Learned estimates of DFT results for possibly hypothetical materials (not simulated directly).

As$_{16}$Te$_{64}$Se$_{20}$ glass (at.%) by ML-r2SCAN+rVV10 (remark: a learned potential made the glass) -> energy of formation 0.1 eV per atom
(Ta$_{2}$O$_{5}$)$_{0.496}$(ZrO$_{2}$)$_{0.347}$(Bi$_{2}$O$_{3}$)$_{0.157}$ glass by ML-r2SCAN+rVV10 (remark: a learned potential made the glass) -> energy of formation -2.9 eV per atom
As$_{53}$Sb$_{3}$Te$_{44}$ glass (at.%) by ML-r2SCAN+rVV10 (remark: a learned potential made the glass) -> energy of formation 0.1 eV per atom
Si$_{89}$H$_{11}$ glass (2.096 g/cm3) by ML-r2SCAN+rVV10 (remark: a learned potential made the glass) -> energy of formation 0.3 eV per atom